Neural-network predictions (not calculations)

Calculations on CaPtHf4 in P21212 with ML-r²SCAN yield a colour CIELAB (L*) of 77. Calculations on Mg₄S₂O₉ in C2/c, no. 15 with ML-r2SCAN+U yield a predicted gap slope with log volume of -4.1 eV. With ML-r2SCAN+rVV10, we obtain for Co(0001) on ZnGa2O4(001) (spinel structure) a spacing of 1.7 Å. With ML-r²SCAN, we obtain for Ga₃Pt₇ in C2/m, no. 12 a highest phonon frequency of 238 cm-1.